Estimates, from a fitted model

# ML-estimated temperature of fusion [kelvins]; ML-estimated Debye temperature Θ_D [kelvins]; ML-estimated thermal conductivity λ [W m⁻¹ K⁻¹]
GaClO = 1004 280 6.4
RbInO2 = 1717 358 4.19
iron cobalt antimonide Fe2CoSb = 1366 331 25.5
potassium cerium bromide K2CeBr5 = 893 159 0.72
P21/c WBr2O8 = 552 232 1.70
CaMg(GeO3)2 = 1675 519 5.4
SmSnB5O10 = 1233 502 2.52
sodium lanthanum chloride Na3LaCl6 = 854 236 1.04
Rb9Tb3NbBr18Cl5 = 870 134 0.453
samarium potassium indium selenide Sm2K2In2Se7 = 1229 172 0.88
NaMo3AsSe6S3 = 1055 223 1.56
cerium ruthenium nitride CeRu4N12 = 1365 513 13.2
Y-Ag compound YAg2 = 1376 254 61
calcium selenide CaSe11 = 565 162 0.70
holmium cadmium oxide Ho4CdO = 1661 249 6.1
lanthanum silver selenide LaAgSe2 = 1535 215 0.92